{"compound": "AgSb", "space_group": "No. 194", "system": "(0001) facet", "method": "ML-DFT-PBEsol", "specific surface energy [J/m^2]": 0.6}
{"compound": "Pu2AsTe", "space_group": "Pbcm", "system": "(100) surface", "method": "ML-DFT-PBEsol", "workfunction [eV]": 3.8}
{"compound": "Bi2O2(TeO3)", "space_group": "Aem2", "system": "C on O's site", "method": "ML-r²SCAN+rVV10 with HSE06 band edges", "remark": "further charges may be stable", "(0/-) defect level above the top of the valence band [eV]": 2.2}
{"compound": "CaMg2Pd4Zn", "space_group": "No. 65", "method": "ML-DFT-r2SCAN", "unscreened plasma frequency [eV]": 5.8}